Estimates, from a fitted model

For each compound: ML-estimated band gap [electronvolts]; ML-estimated melting temperature [K]; ML-estimated formation enthalpy [eV/atom]; ML-estimated bulk modulus [gigapascals]
KNi2BBr2O3 | 3.49, 1200, -1.66, 30.5
K6Mg10Si6TeS24 | 3.78, 1200, -1.41, 34.9
Ba0.75Sr2.25Bi2TeO9 | 2.49, 1600, -2.13, 104
Ce3GeP16V | 0.45, 1300, -0.67, 72
AgAlSSe | 2.88, 1200, -0.82, 63
Al0.97Cd0.01Sb0.99Te0.03 | 1.66, 1200, -0.26, 57
AgBi(AsSe3)2 | 1.02, 800, -0.17, 35.6
Be2Sn0.75Ge0.25SiP4 | 1.75, 1600, -0.37, 92